Properties predicted by machine learning for known or invented materials (not first-principles results):

We ran ML-r²SCAN with spin–orbit coupling on BaMgBe2F8 in C2/m and found that its r2SCAN gap with the coupling is 8.04 eV.

We ran ML-r²SCAN with spin–orbit coupling on AgSeSF₉ in Ima2 and found that its r2SCAN gap with the coupling is 2.83 eV.

We ran ML-r²SCAN with spin–orbit coupling on AuSb7Te16F48 in P212121 and found that its r2SCAN gap with the coupling is 1.17 eV.

When ZnGaAlO₃Se in P1 is calculated with ML-r²SCAN with spin–orbit coupling, the r2SCAN gap with the coupling is 2.53 eV.

We ran ML-r²SCAN with spin–orbit coupling on Rb₂AgI in Cmcm and found that its r2SCAN gap with the coupling is 0.64 eV.

When Ca5VN5 in C2/m is calculated with ML-r²SCAN with spin–orbit coupling, the r2SCAN gap with the coupling is 1.07 eV.

When AgVO₂(SeO₃) in Pbcm is calculated with ML-r²SCAN with spin–orbit coupling, the r2SCAN gap with the coupling is 1.22 eV.

We ran ML-r²SCAN with spin–orbit coupling on KHC3S2 in P21/c and found that its r2SCAN gap with the coupling is 2.33 eV.

When Rb₂SnP₂ in Ibam is calculated with ML-r²SCAN with spin–orbit coupling, the r2SCAN gap with the coupling is 1.73 eV.

We ran ML-r²SCAN with spin–orbit coupling on BaScIO₆ in P-1 and found that its r2SCAN gap with the coupling is 3.32 eV.

We ran ML-r²SCAN with spin–orbit coupling on La₂Ti₃O₉ in P-1 and found that its r2SCAN gap with the coupling is 3.29 eV.

When Ra₂AuInO₄ in P4/mmm is calculated with ML-r²SCAN with spin–orbit coupling, the r2SCAN gap with the coupling is 1.77 eV.

We ran ML-r²SCAN with spin–orbit coupling on C₄H₅AuN₄S₂ in P-1 and found that its r2SCAN gap with the coupling is 2.78 eV.

We ran ML-r²SCAN with spin–orbit coupling on LaGaSe₂ in Pmc2₁ and found that its r2SCAN gap with the coupling is 0.62 eV.

When NaCa2BiSe in P-1 is calculated with ML-r²SCAN with spin–orbit coupling, the r2SCAN gap with the coupling is 1.00 eV.

We ran ML-r²SCAN with spin–orbit coupling on HfZr₃TiO₁₀ in Pbca and found that its r2SCAN gap with the coupling is 3.44 eV.